Estimates from a network trained on simulations for materials that may not exist:

At the ML-r²SCAN level, Al11Ti4V9 [P1, #1] shows a plasma frequency of 1.4 eV.
According to ML-r²SCAN, Y7In3 [Immm] has a plasma frequency of 1.8 eV.
At the ML-r²SCAN level, Ge4NbSi3TaV6 [P3m1, #156] shows a plasma frequency of 2.6 eV.
According to ML-r²SCAN, Ba2Pt6SiB [R-3m] has a plasma frequency of 3.3 eV.
At the ML-r²SCAN level, V3Fe5B2 [P4/mbm] shows a plasma frequency of 2.4 eV.
At the ML-r²SCAN level, AlAuIn4PdPtSr2 [Pbcm, #57] shows a plasma frequency of 4.1 eV.
According to ML-r²SCAN, Al2FePd9 [P4/mmm, #123] has a plasma frequency of 4.0 eV.
According to ML-r²SCAN, Al2Ni5Pu [I4/mmm, #139] has a plasma frequency of 2.5 eV.
At the ML-r²SCAN level, Ag5Au2Ca5 [P6_3/mmc, #194] shows a plasma frequency of 4.0 eV.
At the ML-r²SCAN level, Ga4Pd4Pt [P2_12_12_1, #19] shows a plasma frequency of 4.1 eV.
At the ML-r²SCAN level, Cr2Ni3Si [P-3m1, #164] shows a plasma frequency of 2.0 eV.
At the ML-r²SCAN level, CaPd2Ti [P4/mmm, #123] shows a plasma frequency of 4.1 eV.
According to ML-r²SCAN, Hf3ScZr3 [P6_3/m, #176] has a plasma frequency of 2.7 eV.
At the ML-r²SCAN level, AgCa2Co4Ir3 [P-4m2, #115] shows a plasma frequency of 3.0 eV.
At the ML-r²SCAN level, Pr3Si4Sn7 [C2/m, #12] shows a plasma frequency of 3.5 eV.
According to ML-r2SCAN+rVV10, Sr2Au3Sn5 [Cmc21] has a plasma frequency of 3.1 eV.